Formula; Symmetry; Method; Result
RbAlP₂O₇; P1̄; ML-HSE; high-frequency dielectric constant 2.45
CuSc₂O₄; P6̄2m; ML-r2SCAN+U and HSE06; high-frequency dielectric constant 4.47
Pr2Sm2Se3N2; Pnma; ML-r²SCAN; high-frequency dielectric constant 7.58
CaZn(CO3)2; R-3; ML-r²SCAN; high-frequency dielectric constant 2.92
C₁₆H₁₃BrO₂; Cc; ML-r2SCAN and r2SCAN+rVV10; high-frequency dielectric constant 3.05
CGGG garnet; -; ML-HSE; high-frequency dielectric constant 3.34
As₂P₄Se₆S₃; P1; ML-r2SCAN and r2SCAN+rVV10; high-frequency dielectric constant 6.92
LiMoO₃; P1̄; ML-r²SCAN; high-frequency dielectric constant 5.14
LaBi3Te6; P21/m; ML-r²SCAN; high-frequency dielectric constant 15.6
Na2RhF4; P21/c; ML-r2SCAN+U and HSE06; high-frequency dielectric constant 2.36
BiSbSe2S; P-6m2; ML-r2SCAN and PBEsol+U; high-frequency dielectric constant 18.6
AgHg₂AlS₄; I4̄2m; ML-r2SCAN and r2SCAN+rVV10; high-frequency dielectric constant 6.97
Ag₂CdSiS₄; P6̄m2; ML-r²SCAN; electronic dielectric permittivity ε_el (r2SCAN meta-GGA) 5.96
cobalt(II) hexafluoroantimonate (CoSb₂F₁₂); P1̄; ML-r2SCAN+U+rVV10 and HSE06; high-frequency dielectric constant 2.20
CaHfRhO₆; R3̄; ML-HSE; high-frequency dielectric constant 6.42
As₂TiSeO₆; Fm3̄m; ML-HSE; high-frequency dielectric constant 5.99
Ra2As3O8; P-1; ML-HSE; high-frequency dielectric constant 2.97
Zn3(BO3)2; C2/c; ML-HSE; high-frequency dielectric constant 2.87
LaBP₂; P1̄; ML-r²SCAN; electronic dielectric permittivity ε_el (r2SCAN meta-GGA) 12.6
MgZrNi₂Bi₂; I4̄2d; ML-r²SCAN; electronic dielectric permittivity ε_el (r2SCAN meta-GGA) 24.9
Ca₂SiSe₄; Pnma; ML-r²SCAN; electronic dielectric permittivity ε_el (r2SCAN meta-GGA) 4.65
K₃Sr₅ThF₁₇; Pm; ML-r²SCAN; high-frequency dielectric constant 2.16
Ga₂Al₄O₇; P3̄; ML-HSE; high-frequency dielectric constant 3.67
Cd₃Se₂Br₂; I2₁3; ML-HSE; high-frequency dielectric constant 4.99
Fe₃CuW₃O₁₅; P2₁2₁2₁; ML-HSE06, on the structure from r2SCAN+U+rVV10; high-frequency dielectric constant 5.09
AlNbO₃; R3m; ML-r²SCAN; electronic dielectric permittivity ε_el (r2SCAN meta-GGA) 6.31
CdPtO3; R3c; ML-r²SCAN; high-frequency dielectric constant 9.7
CoNpTe; Aem2; ML-HSE; high-frequency dielectric constant 16.8
Cu₂RhO₂F; P2/m; ML-r2SCAN and HSE06; high-frequency dielectric constant 6.48
SmVO₃; I4̄2m; ML-HSE; high-frequency dielectric constant 4.86
Mn₃TiTc₂O₉; Cc; ML-HSE; high-frequency dielectric constant 6.37
Sr3Al2O6; C2/m; ML-r²SCAN; electronic dielectric permittivity ε_el (r2SCAN meta-GGA) 3.01